ML estimates (not calculations):

junction between Ga0.6875Al0.3125P and GaP on a (110) In0.1875Al0.25Ga0.5625As substrate; ML-HSE06 + SOC (remark: this method failed a lab check); valence band discontinuity ΔEv (positive if higher in the first layer): -0.2 eV
junction between GaP0.125As0.875 and Al0.125In0.875As on a (001) GaAs substrate; ML-HSE06 + SOC (remark: this method failed a lab check); valence band discontinuity ΔEv (positive if higher in the first layer): -0.3 eV
junction between In0.5625Al0.0625Ga0.375As and In0.1875Ga0.8125As0.875Sb0.125 on a (001) Al0.0625Ga0.9375As substrate; ML-HSE06 + SOC (remark: this method failed a lab check); valence band discontinuity ΔEv (positive if higher in the first layer): -0.1 eV
Al0.8125Ga0.1875Sb/In0.0625Ga0.9375Sb on In0.75Al0.25As(001); ML-HSE06 + SOC (remark: this method failed a lab check); valence band discontinuity ΔEv (positive if higher in the first layer): -0.4 eV
junction between In0.625Al0.375As0.9375Sb0.0625 and Al0.4375In0.5625P on a (001) Al0.375Ga0.625Sb substrate; ML-HSE06 + SOC (remark: this method failed a lab check); valence band discontinuity ΔEv (positive if higher in the first layer): 0.3 eV
junction between GaP0.0625As0.9375 and AlP0.6875As0.3125 on a (110) GaAs substrate; ML-HSE06 + SOC (remark: this method failed a lab check); valence band discontinuity ΔEv (positive if higher in the first layer): 0.8 eV
Hg0.125Cd0.875Se/In0.6875Al0.3125As0.5625Sb0.4375 on In0.15Ga0.85As(001); ML-HSE06 + SOC (remark: this method failed a lab check); valence band discontinuity ΔEv (positive if higher in the first layer): -1.1 eV
junction between Ga0.6875In0.3125As and In0.5625Al0.375Ga0.0625As on a (110) InP substrate; ML-HSE06 + SOC (remark: this method failed a lab check); valence band discontinuity ΔEv (positive if higher in the first layer): 0.2 eV
junction between GaAs and Cd0.75Hg0.25S on a (110) GaAs substrate; ML-HSE06 + SOC (remark: this method failed a lab check); valence band discontinuity ΔEv (positive if higher in the first layer): 1.0 eV
Al0.5625Ga0.4375N/Mg0.375Zn0.625O on ZnO(0001); ML-HSE06 + SOC (remark: this method failed a lab check); valence band discontinuity ΔEv (positive if higher in the first layer): 0.0 eV
AlAs0.625P0.375/In0.5Al0.5P on GaAs(110); ML-HSE06 + SOC (remark: this method failed a lab check); valence band discontinuity ΔEv (positive if higher in the first layer): 0.1 eV
Al0.0625Ga0.9375P/GaP on In0.125Ga0.875P(110); ML-HSE06 + SOC (remark: this method failed a lab check); valence band discontinuity ΔEv (positive if higher in the first layer): 0.0 eV
Si0.8125Ge0.1875/Si0.625Ge0.375 on Ge(110); ML-HSE06 + SOC (remark: this method failed a lab check); valence band discontinuity ΔEv (positive if higher in the first layer): -0.1 eV
Si0.6875Ge0.1875Sn0.125/Si0.5Ge0.5 on GaAs(001); ML-HSE06 + SOC (remark: this method failed a lab check); valence band discontinuity ΔEv (positive if higher in the first layer): 0.0 eV
junction between Hg0.5Zn0.125Mg0.375S0.375Se0.5Te0.125 and GaSb on a (001) GaSb substrate; ML-HSE06 + SOC (remark: this method failed a lab check); valence band discontinuity ΔEv (positive if higher in the first layer): -1.2 eV
junction between Ga0.25In0.75As and GaAs on a (001) GaAs substrate; ML-HSE06 + SOC (remark: this method failed a lab check); valence band discontinuity ΔEv (positive if higher in the first layer): 0.3 eV
junction between Cd0.5625Mg0.4375S0.5Se0.5 and Al0.25In0.75P on a (001) GaSb substrate; ML-HSE06 + SOC (remark: this method failed a lab check); valence band discontinuity ΔEv (positive if higher in the first layer): -1.0 eV
junction between In0.5Al0.1875Ga0.3125As and In0.25Al0.25Ga0.5As on a (001) GaAs substrate; ML-HSE06 + SOC (remark: this method failed a lab check); valence band discontinuity ΔEv (positive if higher in the first layer): 0.1 eV
junction between Ga0.25In0.75As and Zn0.75Cd0.25Se0.1875Te0.8125 on a (001) GaSb substrate; ML-HSE06 + SOC (remark: this method failed a lab check); valence band discontinuity ΔEv (positive if higher in the first layer): 0.2 eV
junction between Ga0.625In0.375As and Ga0.375Al0.625As on a (110) InP substrate; ML-HSE06 + SOC (remark: this method failed a lab check); valence band discontinuity ΔEv (positive if higher in the first layer): 0.2 eV
junction between In0.6875Ga0.3125As0.8125P0.1875 and MgS0.5Se0.375Te0.125 on a (001) InP substrate; ML-HSE06 + SOC (remark: this method failed a lab check); valence band discontinuity ΔEv (positive if higher in the first layer): 1.4 eV
junction between AlAs and In0.0625Al0.875Ga0.0625As0.8125Sb0.1875 on a (001) GaAs substrate; ML-HSE06 + SOC (remark: this method failed a lab check); valence band discontinuity ΔEv (positive if higher in the first layer): -0.5 eV
junction between In0.3125Al0.6875As0.375Sb0.625 and GaSb0.8125As0.1875 on a (001) InAs substrate; ML-HSE06 + SOC (remark: this method failed a lab check); valence band discontinuity ΔEv (positive if higher in the first layer): -0.4 eV
junction between Ga0.6875In0.3125P and AlP0.6875As0.3125 on a (001) In0.25Ga0.75As substrate; ML-HSE06 + SOC (remark: this method failed a lab check); valence band discontinuity ΔEv (positive if higher in the first layer): 0.4 eV
junction between AlSb0.75As0.25 and Hg0.0625Zn0.125Cd0.8125Se on a (001) InP substrate; ML-HSE06 + SOC (remark: this method failed a lab check); valence band discontinuity ΔEv (positive if higher in the first layer): 1.1 eV
InAs0.75Sb0.25/In0.6875Al0.125Ga0.1875Sb on In0.3125Ga0.6875Sb(001); ML-HSE06 + SOC (remark: this method failed a lab check); valence band discontinuity ΔEv (positive if higher in the first layer): -0.4 eV
junction between InAs and Ga0.8125Al0.1875As on a (001) GaAs substrate; ML-HSE06 + SOC (remark: this method failed a lab check); valence band discontinuity ΔEv (positive if higher in the first layer): 0.5 eV
junction between GaN and Al0.6875In0.3125N on a (0001) In0.125Ga0.875N substrate; ML-HSE06 + SOC (remark: this method failed a lab check); valence band discontinuity ΔEv (positive if higher in the first layer): 0.1 eV
junction between Ge0.125Si0.875 and Sn0.03125Ge0.96875 on a (001) Ge substrate; ML-HSE06 + SOC (remark: this method failed a lab check); valence band discontinuity ΔEv (positive if higher in the first layer): -0.5 eV
In0.125Al0.875Sb/In0.6875Ga0.3125As0.4375Sb0.5625 on GaSb(001); ML-HSE06 + SOC (remark: this method failed a lab check); valence band discontinuity ΔEv (positive if higher in the first layer): -0.2 eV
Hg0.125Zn0.875Se0.3125Te0.6875/Cd0.4375Mg0.5625Se on InP(110); ML-HSE06 + SOC (remark: this method failed a lab check); valence band discontinuity ΔEv (positive if higher in the first layer): 1.2 eV
junction between CdTe and AlSb0.5As0.5 on a (110) InAs0.1875Sb0.8125 substrate; ML-HSE06 + SOC (remark: this method failed a lab check); valence band discontinuity ΔEv (positive if higher in the first layer): -0.4 eV